Estimates, from a fitted model

For each compound: ML-estimated Young modulus [GPa]; ML-estimated Debye temperature [K]; ML-estimated polycrystalline bulk modulus [gigapascals]
Ag2Se0.19S0.81 (P21/c): 33.5 153 63
V2GaC (P63/mmc): 278 592 190
Hf0.22Nb0.78B2: 541 796 280
SmGa6: 84 282 68
LaNd2Si2: 91 263 61
Cu6Si7Ni16 (Fm-3m): 202 404 190
Al(RhB)2: 259 491 220
Sr3Li6Si4O14: 124 552 80
Co3N: 207 429 210
Re0.8Au0.2 (P63/mmc): 413 366 320
BaBiSeO: 56 185 45
Ti0.8W0.2C: 502 795 270
Nb2GaSi: 243 411 160
Zr0.2Cr0.8: 181 427 160
Ba0.1Sr0.9CuSb: 83 274 53
Gd0.25Er0.75: 65 180 43
NbCo2B4: 435 761 280
Ti5SiB2: 282 653 160
Pr0.02Tb1.98O3: 166 382 150
Ti0.46Si0.54 (Im-3m): 245 623 150
Nb2AuB2: 351 483 240
Na2C2O5 (Ccc2): 45.9 409 36
Mn3Si0.1Ge0.9N0.75: 185 418 120
Sc0.94Hf0.06N: 392 796 220
TiSn (Pnma): 134 325 100
C18H4Sr12In: 60 311 51
CaAl2Nd2O7: 257 598 170
Nb2In0.25Sn0.75C: 225 370 170
Ho2TaBiO7: 174 365 140
Mo0.88Re0.12: 343 438 280
Nb5Si4: 301 531 200
ZrB0.7623C0.14N0.0077: 286 541 170